Learned estimates of DFT results for materials that may not exist.

Q: What does ML-DFT (r2SCAN) give for Ti8W17Al7 in Cmmm?
A: The predicted energy band gap is 0.00 eV.

Q: What does ML-DFT (r2SCAN) give for NiPt₅Zn₂ in Pbam?
A: The predicted energy band gap is 0.00 eV.

Q: What does ML-r²SCAN+U+rVV10 give for Ti₃TeCl₇ in P3m1?
A: The predicted energy band gap is 1.29 eV.

Q: What does ML-DFT (r2SCAN) give for Sr₃In₇Mo₂Pt₁₂ in P-31m?
A: The predicted energy band gap is 0.00 eV.

Task: estimate the ML-DFT (r2SCAN) result for ZrTiSi₄ in Amm2.
Answer: predicted energy band gap 0.00 eV

Task: estimate the ML-DFT (r2SCAN) result for Ni₅Pd₄Cu₂ in P-1.
Answer: predicted energy band gap 0.00 eV

Task: estimate the ML-DFT (r2SCAN) result for CaPdBi₂ in P4/nmm.
Answer: predicted energy band gap 0.00 eV

Q: What does ML-DFT (r2SCAN) give for Mg₇NiBiPd₇ in P-6m2?
A: The predicted energy band gap is 0.00 eV.